Estimates, from a fitted model

# ML-estimated shear sound velocity [mm/μs]; ML-estimated indentation hardness [GPa]; ML-estimated Debye characteristic temperature [K]
Ba0.92Ni4Sb4.4Sn7.6 = 2.35, 4.53, 264
PtYbSe = 1.83, 3.38, 201
KReTe2Cl13 = 1.38, 0.96, 147
Be2SiSe4 = 2.80, 4.47, 331
Cu3Br0.2N0.8 = 2.42, 3.59, 297
NbCoSb = 2.83, 6.4, 342
BIrNb = 3.23, 15.2, 372
InCo2 = 2.26, 3.77, 295